Estimates, from a fitted model

# ML-estimated volume per atom [Å³]; ML-estimated Debye temperature θ_D [kelvins]
HfCuH8O4F6 (P21/c): 9.6 357
LaH4C6N2O7: 11.2 311
PrBrAu: 28 166
LuBa3O9: 15.7 306
H22S5P2C4N4O23: 9.9 324
HoH6Ge6: 15.3 310
Rb7Na2Fe2BiF18: 16.8 281
Mn2GeW: 13.3 370
IrO(AsO4): 12.8 330
La5Se0.56S6.44: 25 278
IrZnCa3O6: 12.1 391
KAsPbSe4: 30 143
BaTe4: 36 159
Tm3Rb3As4S16: 26 208
Au3RhBiCa9Li2: 27 199
FeMg2S4: 19.8 361